Estimates, from a fitted model

For each compound: ML-estimated lattice constant c [angstroms]; ML-estimated formation enthalpy [eV atom⁻¹]; ML-estimated hardness [HV]; ML-estimated characteristic Debye temperature [K]
tin niobium bromide SnNbBr (No. 129) = 9.38 -0.63 239 214
YSrPO (No. 166) = 25.40 -2.57 629 381
intermetallic LaIn2Cu4 (No. 140) = 7.50 -0.27 471 265
potassium europium selenide KEuSe2 (No. 166) = 20.08 -1.82 130 194
BaMnVF (P4/nmm) = 9.63 -1.48 303 261
magnesium platinum boride Mg0.2Pt0.8B2 (No. 191) = 6.84 -0.20 1790 445
magnesium aluminum oxide Mg0.8Al0.2O2 (No. 191) = 7.67 -2.19 904 766
Se6As2Ag2Sn (P-3) = 11.74 -0.22 87 173
samarium holmium manganese sulfide Sm3HoMnS7 (No. 173) = 7.14 -2.09 338 277
CuSe3F (No. 166) = 14.23 -0.47 186 191
CsHBr2 (No. 166) = 10.67 -1.34 34.6 115
BaCo0.78Ni0.22S2 (P4/nmm) = 9.24 -1.43 277 259
zirconium cadmium oxide Zr0.88Cd0.12O2 (No. 137) = 9.45 -3.56 1126 500
LiFeCoCl6 (P42/mnm) = 12.94 -1.27 146 227
YAgAs2 (P4/nmm) = 9.26 -0.82 265 281
TbZrO (I4/mmm) = 10.05 -2.16 664 329